Calculated results with some random noise added

[approximate HSE06] HfO2 (space group Pca2_1), Zr-C pair (ZrHf–CO): (+3/+1) CTL above the VBM = 2.64 eV
[approximate HSE06] ordered Hf0.5Zr0.5O2 (space group Pc), vacancy-F pair (VZr–FO), atomically ordered alloy (remark: the host may rearrange around F_O–v_Zr(0); F_O–v_Zr can rearrange into a lower defect): (0/-1) CTL above the VBM = 1.73 eV
[approximate HSE06] α-Al2O3 (space group R-3c), C-C pair (CAl–CAl) (remark: the host may rearrange around C_Al–C_Al(0); C_Al–C_Al(0) may not be converged): (+2/0) CTL above the VBM = 2.93 eV
[approximate HSE06] wurtzite GaN (space group P63mc), Ge on Ga's site next to a vacancy of N: (+2/+1) CTL above the VBM = 2.31 eV